ML-r²SCAN+U+rVV10 predicts that Sn2PdF8 (#2) has a vibrational free energy (100 K) of 46 meV/atom.

ML-r²SCAN+rVV10 predicts that ZnErLaTe4 (#82) has a vibrational free energy (100 K) of 9 meV/atom.